## HgMgS (Hg fraction 0.1875)/AlGaAs (Al fraction 0.3125) heterostructure on GaAs(001)
ML-HSE06 + spin-orbit coupling results
remark: this method failed a lab check
valence-band edge of Hg0.1875Mg0.8125S above that of Al0.3125Ga0.6875As: -1.79 eV

## In0.875Al0.125As0.8125P0.1875/GaP heterostructure on GaAs(001)
ML-HSE06 + spin-orbit coupling results
remark: this method failed a lab check
valence-band edge of In0.875Al0.125As0.8125P0.1875 above that of GaP: 0.43 eV

## GaAs/AlAs0.5625P0.4375 on InAs(001)
ML-HSE06 + spin-orbit coupling results
remark: this method failed a lab check
valence-band edge of GaAs above that of AlAs0.5625P0.4375: 0.60 eV

## ZnSTe (Te fraction 0.3125)/ZnMgSe (Zn fraction 0.9375) heterostructure on ZnSe(001)
ML-HSE06 + spin-orbit coupling results
remark: this method failed a lab check
valence-band edge of ZnS0.6875Te0.3125 above that of Zn0.9375Mg0.0625Se: 0.42 eV

## In0.8125Ga0.1875As0.6875P0.3125/In0.8125Ga0.1875As0.5P0.5 heterostructure on GaAs(001)
ML-HSE06 + spin-orbit coupling results
remark: this method failed a lab check
valence-band edge of In0.8125Ga0.1875As0.6875P0.3125 above that of In0.8125Ga0.1875As0.5P0.5: 0.12 eV

## CdMgTe (Cd fraction 0.125)/HgZnTe (Hg fraction 0.4375) heterostructure on MgS0.3125Te0.6875(001)
ML-HSE06 + spin-orbit coupling results
remark: this method failed a lab check
valence-band edge of Cd0.125Mg0.875Te above that of Hg0.4375Zn0.5625Te: -0.81 eV

## AlGaN (Al fraction 0.125)/Mg0.125Cd0.1875Zn0.6875O heterostructure on AlN(0001)
ML-HSE06 + spin-orbit coupling results
remark: this method failed a lab check
valence-band edge of Al0.125Ga0.875N above that of Mg0.125Cd0.1875Zn0.6875O: -0.20 eV

## In0.5Ga0.5As/In0.3125Al0.1875Ga0.5As on In0.375Al0.625As(001)
ML-HSE06 + spin-orbit coupling results
remark: this method failed a lab check
valence-band edge of In0.5Ga0.5As above that of In0.3125Al0.1875Ga0.5As: 0.11 eV

## GaPSb (Sb fraction 0.375)/InP heterostructure on GaAs(110)
ML-HSE06 + spin-orbit coupling results
remark: this method failed a lab check
valence-band edge of GaP0.625Sb0.375 above that of InP: 0.46 eV

## GaAsSb (Sb fraction 0.75)/AlGaAs (Al fraction 0.1875) heterostructure on GaAs(001)
ML-HSE06 + spin-orbit coupling results
remark: this method failed a lab check
valence-band edge of GaAs0.25Sb0.75 above that of Al0.1875Ga0.8125As: 1.05 eV

## In0.3125Ga0.6875P/In0.625Al0.375P on Al0.9375Ga0.0625P(001)
ML-HSE06 + spin-orbit coupling results
remark: this method failed a lab check
valence-band edge of In0.3125Ga0.6875P above that of In0.625Al0.375P: 0.09 eV

## Al0.375Ga0.625Sb/GaSb on GaAs(001)
ML-HSE06 + spin-orbit coupling results
remark: this method failed a lab check
valence-band edge of Al0.375Ga0.625Sb above that of GaSb: -0.15 eV